Calculated results with some random noise added

Within approximate HSE06, a C_O-Hf_Zr pair in monoclinic ZrO2 (#14) (remark: C_O–Hf_Zr(+6) may not be converged; C_O(+6) may not be converged) is found to have a binding energy (positive if they attract) (C_O(+6) + Hf_Zr(0) → C_O–Hf_Zr(+6)) of -0.3 eV. A Ga_As-Ga_As pair in zinc-blende GaAs was studied in approximate HSE06, where its binding energy (positive if they attract) (Fermi level at the valence band's top) equals 0.51 eV. An Y_Al-N_i pair in wurtzite AlN (#186) was studied in approximate HSE06, where its binding energy (positive if they attract) (Y_Al(0) + N_i(0) → Y_Al–N_i(0)) equals 0.01 eV. Within approximate HSE06, a N_O-H_i pair in alpha-Al2O3 (#167) (remark: N_O–H_i(+4) may not be converged; the host may rearrange around N_O–H_i(+4)) is found to have a binding energy (positive if they attract) (N_O(+3) + H_i(+1) → N_O–H_i(+4)) of -0.29 eV. Within approximate HSE06, a P_Se-V_W pair in 2H-WSe2 (#194) (remark: P_Se–v_W(+1) can rearrange into a lower defect; P_Se–v_W(0) can rearrange into a lower defect; P_Se–v_W can rearrange into a lower defect) is found to have a transition level above valence band (+1/0) of 0.34 eV. Within approximate HSE06, V_In in InGaZnO4 (#10) (an ordered alloy) (remark: the host may rearrange around v_In(0)) is found to have a transition level above valence band (0/-2) of 1.28 eV. Sn on Hf's site next to Sr on Hf's site in monoclinic HfO2 (P21/c) was studied in approximate HSE06 (remark: the host may rearrange around Sn_Hf–Sr_Hf(0); the host may rearrange around Sr_Hf(0)), where its binding energy (positive if they attract) (Sn_Hf(0) + Sr_Hf(0) → Sn_Hf–Sr_Hf(0)) equals 0.15 eV. Within approximate HSE06, an Al_La-Hf_La pair in hexagonal La2O3 (#164) (remark: the host may rearrange around Al_La–Hf_La(+2)) is found to have a binding energy (positive if they attract) (Al_La(+1) + Hf_La(+1) → Al_La–Hf_La(+2)) of -0.14 eV. Within approximate HSE06, a Be_Si-Mg_Si pair in 4H-SiC (remark: Be_Si–Mg_Si(-4) may not be converged) is found to have a transition level above valence band (-3/-4) of 2.6 eV. Within approximate HSE06, Mg on Ga's site next to a vacancy of N in wurtzite GaN (P63mc) is found to have a binding energy (positive if they attract) (Fermi level at the conduction band's bottom) of 0.6 eV. Within approximate r2SCAN, interstitial ruthenium diffusion in tetragonal SnO (q = +1, unpaired electrons: 1) (remark: The search reached its limit of time before it had tried every likely hop, so a lower path is likelier than usual) is found to have a migration barrier (within the (0 0 1) plane) of 0.41 eV. Interstitial beryllium diffusion in diamond-cubic Si (q = +2) was studied in approximate r2SCAN (remark: The lowest form's or the saddle's largest moves, in the smaller cell and then in HSE06, add up to over 0.8 Å, so HSE06's value is less sure), where its migration barrier (in all three dimensions) equals 0.23 eV.